# Machine-learning estimates for materials that may not exist

ML-r2SCAN predicts that the (100) face of MnCoSn (space group Cmcm, #63) has a γ<sub>surf</sub> of 1.18 J m-2.